Predictions of a model fitted to DFT for known or invented materials:

Task: estimate the ML-DFT-HSE06 result for C on Mg's site in MgCO3 (R3c) (remark: further charges may be stable).
Answer: transition level above valence band (0/-1) 6.06 eV